Estimated by a model fitted to DFT

At the surrogate r2SCAN+rVV10 level, the Y2Si2O7(110)/NdAlO3(10-14) interface shows a W_sep of 1.89 J/m².
At the surrogate r2SCAN+rVV10 level, the SrMg(100)/Ba3V2O8(0001) interface (remark: this method failed a lab check: work of separation) shows a W_sep of 0.83 J/m².
At the surrogate r2SCAN+rVV10 level, Cmcm TaB(001) on P42/mnm TiO2(110) (remark: this method failed a lab check: work of separation) shows a W_sep of 2.03 J/m².
According to surrogate r2SCAN+rVV10, the Nd2O3(0001)/SnSe2(0001) interface has a W_sep of 0.54 J/m².
According to surrogate r2SCAN+rVV10, the TiRu(111)/Nb(110) interface has a W_sep of 4.62 J/m².
At the surrogate r2SCAN+rVV10 level, the HoTl(110)/tetragonal ZrO2(101) interface (remark: this method failed a lab check: work of separation) shows a W_sep of 1.49 J/m².
According to surrogate r2SCAN+rVV10, the CaAg(010)/Ba4Ta2O9(0001) interface (remark: this method failed a lab check: work of separation) has a W_sep of 0.82 J/m².
At the surrogate r2SCAN+rVV10 level, the TmAu(110)/Ti5Te4(100) interface shows a W_sep of 1.13 J/m².
At the surrogate r2SCAN+rVV10 level, the DyH2(110)/trigonal GeO2(10-11) interface (remark: this method failed a lab check: work of separation) shows a W_sep of 2.55 J/m².
According to surrogate r2SCAN+rVV10, the Ni2Si(101)/BaMg2As2(0001) interface (remark: this method failed a lab check: work of separation) has a W_sep of 1.63 J/m².
At the surrogate r2SCAN+rVV10 level, P63/mmc Sm(0001) on P4/mmm TiAl(110) shows a W_sep of 2.47 J/m².
At the surrogate r2SCAN+rVV10 level, the LiCoO2(0001)/Ba3P2O8(0001) interface shows a W_sep of 1.57 J/m².
At the surrogate r2SCAN+rVV10 level, P63/mmc MoS2(0001) on P63/mmc LiNbO2(0001) shows a W_sep of 0.68 J/m².
According to surrogate r2SCAN+rVV10, the MnSb(10-10)/AgAlO2(10-10) interface (remark: this method failed a lab check: work of separation) has a W_sep of 0.7 J/m².
According to surrogate r2SCAN+rVV10, the LaLuO3(100)/cubic CdS(110) interface has a W_sep of 1.15 J/m².
According to surrogate r2SCAN+rVV10, the Fe2B(001)/Cu3Au(100) interface has a W_sep of 4.38 J/m².
According to surrogate r2SCAN+rVV10, the V3B2(110)/Ta(110) interface has a W_sep of 6.19 J/m².
According to surrogate r2SCAN+rVV10, the Hf3Si2(110)/WSi2(001) interface has a W_sep of 4.29 J/m².
At the surrogate r2SCAN+rVV10 level, Pm-3m YbHg(110) on Pnma ZrPtGe(100) shows a W_sep of 2.43 J/m².
At the surrogate r2SCAN+rVV10 level, the ZrS2(0001)/CuInTe2(103) interface shows a W_sep of 0.29 J/m².
According to surrogate r2SCAN+rVV10, the Ni3Ge(111)/Bi4Se3(0001) interface has a W_sep of 1.22 J/m².
According to surrogate r2SCAN+rVV10, the FePt(100)/BiF3(101) interface (remark: this method failed a lab check: work of separation) has a W_sep of 1.06 J/m².
According to surrogate r2SCAN+rVV10, the LuPd(110)/HfSiO4(110) interface (remark: this method failed a lab check: work of separation) has a W_sep of 1.84 J/m².
At the surrogate r2SCAN+rVV10 level, the Sc3InN(110)/CaAg(111) interface shows a W_sep of 1.43 J/m².